Machine-learning estimates, not calculations

We ran ML-r²SCAN+rVV10 on Ta (110) [Im-3m]/Zn (0001) [P63/mmc] and found that its ideal work of separation is 3.13 J/m^2.